Values estimated by a neural network for possibly hypothetical materials (not calculations).

Rb2CaSnS4 (I-42m), (103) surface / ML-r2SCAN meta-GGA / E_vac − E_VBM: 4.61 eV